Estimates, from a fitted model

compound | ML-estimated cell parameter a [ångströms]
P4₂/mbc FeH₄NF₄, 6.40
I4₁/acd CaV₂Cu₂O₈, 9.88
Pm-3m HoBTi₃, 4.380
I4/mmm NiPb₂O₄, 5.203
F-43m LiMgPdGe₀.₈Si₀.₂, 6.71
R-3m Pr₂Mn₁₅.₆₄Ni₁.₃₆C₁.₇₇, 7.34
P6₃mc MnTc₃NiO₈, 6.217
F-43m LuPd₀.₇₅Ni₀.₂₅Bi, 6.74
P6₃/m CsNa₃Mo₂H₁₈O₁₇, 9.48
Pm-3m Ga₄CoFeMnIr, 4.147
P-3m1 Pd₅V₂Pb₃O₁₆, 6.250
P4/nmm FeAg3ClO4, 6.82
P6/mmm Dy₁₀Ge₈O₃, 6.297
P4₂/mnm NaTiZnBr₆, 7.72
I4/mmm Sr₃Er₂O₅H₂, 4.027
I4/mmm BaLaCoO4, 3.928
P6₃mc Al₀.₃In₀.₇N, 3.639
R-3 MnPbF₆, 6.83
P4₂/m La₂Mn₂O₅, 6.129
Fd-3m YPd2, 7.78
I4/mmm K₂HgF₄, 4.464
Pm-3n Ce3Sn13Ni4, 7.00
Fd-3m YbRu₂, 7.39
P4/nmm SmMnPSe, 4.149